Formula	Functional	Remark	Barrier height for holes going from In$_{0.5}$Ga$_{0.5}$As$_{0.5625}$P$_{0.4375}$ to In$_{0.1875}$Al$_{0.8125}$As$_{0.25}$P$_{0.75}$ [eV]
interface of In$_{0.5}$Ga$_{0.5}$As$_{0.5625}$P$_{0.4375}$ with In$_{0.1875}$Al$_{0.8125}$As$_{0.25}$P$_{0.75}$, (001) orientation, at the in-plane lattice constant of GaAs	ML-HSE06+SOC	this method failed a lab check	0.66